Machine-learning estimates, not calculations

At the ML-estimated r²SCAN+rVV10 level, Pm-3m MgAu(110) on P212121 BaSiO3(001) (remark: this method failed a lab check: work of separation) shows an ideal work of separation of 1.07 J m-2.